Rough figures, taken from calculations and perturbed at random.

Approximate HSE06 hybrid DFT | the vacancy-Ta pair (V_O–Ta_Sn) in tetragonal rutile SnO₂ | binding energy (positive if they attract) (between neutral defects) | -0.42 eV
For the upper bound on the migration barrier (in all three dimensions) of Br interstitial migration in orthorhombic HfO₂ (#29, polar orthorhombic, q = -1) (remark: In r2SCAN a form with the displaced host atom further from the guest, or the host further rearranged, lies up to 0.3 eV below the lowest compact form), approximate r2SCAN meta-GGA yields 2.7 eV.
Entry for Ga on As's site next to Mg on Ga's site in zinc-blende GaAs (F-43m): approximate HSE06 hybrid DFT binding energy (positive if they attract) (between neutral defects) = about 0.51 eV.
For the H-H pair (Hᵢ–Hᵢ) in A-La₂O₃, we find the approximate HSE06 hybrid DFT binding energy (positive if they attract) (between neutral defects) to be 3.6 eV.
Using approximate HSE06 hybrid DFT, we find that the top of the highest hop in which the guest moves for Y-vacancy-assisted migration of Y-site Fe in rhombohedral YOF (#166, rhombohedral, q = -3, unpaired electrons: 5) is about 2.04 eV.
The approximate HSE06 hybrid DFT functional places the metastable transition level below conduction band (-1/-2) for the vacancy-F pair (V_Sc–F_O) in cubic Sc₂O₃ (#206) at 4.68 eV.
Property: partition energy (inside GaP less inside Si); system: O_i at the GaP/Si(001) heterointerface (areal density 1.69 × 10¹⁴ cm⁻²); approximate r2SCAN meta-GGA value: 1.5 eV.
